ML-r²SCAN gives Hf5Rb4O12 [P-3m1] an electron effective mass in the ab plane of 0.88 m_e.
ML-r²SCAN gives CaZnSe2 [P3m1] an electron effective mass in the ab plane of 0.184 m_e.
ML-r²SCAN predicts that Bi4Ni4Hf3 [I-42m] has an electron effective mass in the ab plane of 0.42 m_e.
ML-r²SCAN+rVV10 gives Ca3SrBa2I3N3 [P-3m1] an electron effective mass in the ab plane of 0.48 m_e.
ML-r²SCAN+rVV10 gives CsRb2BaCl5 [P4/mmm] an electron effective mass in the ab plane of 0.51 m_e.
ML-r²SCAN predicts that Li3AgN4O12 [R32] has an electron effective mass in the ab plane of 2.00 m_e.
ML-r²SCAN gives La2CaO4 [I4/mmm] an electron effective mass in the ab plane of 0.54 m_e.
ML-r²SCAN predicts that CsBrF6 [R-3] has an electron effective mass in the ab plane of 6.6 m_e.
ML-r²SCAN+rVV10 gives AgBa2AlTe4 [I-42m] an electron effective mass in the ab plane of 0.38 m_e.
ML-r²SCAN+rVV10 gives AlAgGeS4 [I-4] an electron effective mass in the ab plane of 0.73 m_e.
ML-r²SCAN predicts that CsLi2B3H12 [P6222] has an electron effective mass in the ab plane of 1.00 m_e.
ML-r²SCAN gives ZnPtC4N4 [P42/mcm] an electron effective mass in the ab plane of 3.5 m_e.